ML-r2SCAN meta-GGA gives the Ti(P) alloy at 550 K a grain boundary segregation free energy of -0.68 eV.

ML-r²SCAN with HSE06's shift predicts that amorphous Ir48Sn19As18Fe15 oxide (remark: a learned potential made the glass; this method failed a lab check) has a predicted Tauc gap of 3.52 eV.

ML-r²SCAN+rVV10 predicts that a neutral O vacancy in C14H20N2NaO2P [Cc] (O-rich) has a formation energy E<sub>f</sub> of 3.19 eV.

ML-r2SCAN meta-GGA predicts that Fe<sub>3</sub>Ga<sub>5</sub>Ni<sub>24</sub> [Pm-3m] has a bulk modulus B of 205 GPa.

ML-r²SCAN+rVV10 predicts that TiN (100) [Fm-3m] on a BeSe (110) [F-43m] substrate (remark: this method failed a lab check) has a work of interfacial separation of 0.44 J/m².

ML-HSE06 hybrid DFT predicts that F<sub>5</sub>KV [P2<sub>1</sub>2<sub>1</sub>2<sub>1</sub>] has a predicted electronic band gap of 3.65 eV.

ML-r2SCAN meta-GGA predicts that OY<sub>3</sub> [R-3c] has a mean linear CTE at 300 K of 9.4 10⁻⁶/K.

an ML model of a dielectric-dependent hybrid + spin-orbit coupling gives the SrHf<sub>0.75</sub>Ti<sub>0.25</sub>O<sub>3</sub>/Sr<sub>0.5</sub>Pb<sub>0.5</sub>Hf<sub>0.25</sub>Ti<sub>0.75</sub>O<sub>3</sub> heterojunction, pseudomorphic on Ba<sub>0.5</sub>Sr<sub>0.5</sub>Zr<sub>0.75</sub>Sn<sub>0.25</sub>O<sub>3</sub>(001) (remark: this method failed a lab check) a valence band discontinuity ΔE<sub>v</sub> (positive if higher in SrHf<sub>0.75</sub>Ti<sub>0.25</sub>O<sub>3</sub>) of -0.99 eV.